Predictions of a model fitted to DFT for possibly hypothetical materials (not calculations):

At the ML-DFT (r2SCAN) level, BaAsAuZn (Amm2) shows a L* of 71.
At the ML-DFT (r2SCAN) level, InMg2Cu (I4/mmm) shows a L* of 92.
According to ML-DFT (r2SCAN), Sn$_{2}$Co$_{6}$I (Fm-3m, #225) has a L* of 79.
According to ML-DFT (r2SCAN), RhMoVTi (F-43m, #216) has a L* of 85.